ML-HSE06 hybrid DFT predicts that K2S (space group Pnma) has an optical birefringence of 0.018.
ML-HSE06 hybrid DFT predicts that AuAlTe2 (gold aluminum telluride) (space group Ibam) has an optical birefringence of 0.359.
ML-HSE06 hybrid DFT predicts that K3InC2O7 (space group P63/mmc) has an optical birefringence of 0.074.
ML-HSE06 hybrid DFT predicts that BaSr2(CO3)2F2 (space group Cmcm) has an optical birefringence of 0.087.
ML-r2SCAN, of the electrons alone, at long wavelengths gives ZnB2S4 (space group I-4) an optical birefringence of 0.015.
ML-HSE06 hybrid DFT gives K3LiMnCl6 (potassium lithium manganese chloride) (space group P-1) an optical birefringence of 0.010.
ML-r2SCAN and r2SCAN+rVV10 gives TiSb2Mo2O11 (space group Pa-3) an optical birefringence of 0.000.
ML-r2SCAN and r2SCAN+rVV10 predicts that AgGaTeSe (space group Cc) has an optical birefringence of 0.052.
ML-HSE06 hybrid DFT gives Er2SiO4S (space group Pbcm) an optical birefringence of 0.031.
ML-HSE06, of the electrons alone, at long wavelengths gives Na2TiS3 (space group R-3) an optical birefringence of 0.575.
ML-HSE06 hybrid DFT gives NaBiMo4O14 (sodium bismuth molybdenum oxide) (space group I4) an optical birefringence of 0.059.
ML-r2SCAN meta-GGA predicts that Ca2GaSbO6 (space group P21/c) has an optical birefringence of 0.008.
ML-HSE06 hybrid DFT gives Ac2Ta2V2CdO14 (space group R-3m) an optical birefringence of 0.054.
ML-r2SCANh, of the electrons alone, at long wavelengths predicts that LiPaO3 (lithium protactinium oxide) (space group Pm-3m) has an optical birefringence of 0.012.
ML-HSE06 hybrid DFT predicts that La7ErBi8O24 (space group Cc) has an optical birefringence of 0.053.
ML-HSE06 hybrid DFT predicts that K3NiH5 (potassium nickel hydride) (space group Cmcm) has an optical birefringence of 0.135.